These calculated values have been blurred a little, so none is exact

- 4H-SiC (space group P6$_{3}$mc, hexagonal), P$_\text{Si}$–C$_\text{i}$: approximate HSE06 pairing energy (P$_\text{Si}^{•}$ + C$_\text{i}$′ → (P$_\text{Si}$–C$_\text{i}$)$^{×}$, energy released on pairing) 1.27 eV
- zinc-blende ZnSe (space group F-43m), N on Se's site next to a vacancy of Zn: approximate HSE06 (remark: N_Se–v_Zn can rearrange into a lower defect) pairing energy (E$_{F}$ at midgap, energy released on pairing) -0.45 eV
- GaN, Li$_\text{Ga}$–P$_\text{N}$: approximate HSE06 (remark: Li_Ga–P_N(+2) can rearrange into a lower defect; Li_Ga–P_N can rearrange into a lower defect) pairing energy (Li$_\text{Ga}^{•}$ + P$_\text{N}^{•}$ → (Li$_\text{Ga}$–P$_\text{N}$)$^{••}$, energy released on pairing) 4.38 eV
- monoclinic HfZrO$_{4}$ (space group Pc, monoclinic), W$_\text{Hf}$–V$_\text{O}$, alloy with ordered site occupancy: approximate HSE06 pairing energy (W$_\text{Hf}^{×}$ + V$_\text{O}^{×}$ → (W$_\text{Hf}$–V$_\text{O}$)$^{×}$, energy released on pairing) 1.31 eV
- diamond (C), C$_\text{i}$–C$_\text{i}$: approximate HSE06 pairing energy (C$_\text{i}^{×}$ + C$_\text{i}^{×}$ → (C$_\text{i}$–C$_\text{i}$)$^{×}$, energy released on pairing) 7.07 eV
- anatase TiO$_{2}$ (space group I4$_{1}$/amd, tetragonal), Mg$_\text{Ti}$–N$_\text{O}$: approximate HSE06 (remark: Mg_Ti–N_O(+5) has rearranged away from the named sites; Mg_Ti–N_O(+5) may not be converged) pairing energy (E$_{F}$ at midgap, energy released on pairing) 2.21 eV
- cubic Y$_{2}$O$_{3}$, Ge$_\text{Y}$–N$_\text{O}$: approximate HSE06 pairing energy (neutral defects, energy released on pairing) 3 eV
- wurtzite ZnO (space group P63mc), In on Zn's site next to N on O's site: approximate HSE06 pairing energy (neutral defects, energy released on pairing) 1.4 eV